{"compound": "monoclinic titanium tungsten nitride (Ti3W4N4)", "space_group": "#12", "system": "(201) surface plane", "method": "ML-r²SCAN", "specific surface energy [J m-2]": 2.46}
{"compound": "Au6ZnAl2", "space_group": "Fmmm", "system": "Zn and Al on each other's sites, charge: 0", "method": "ML-r²SCAN", "site-exchange energy for two neighboring atoms [eV]": -0.07}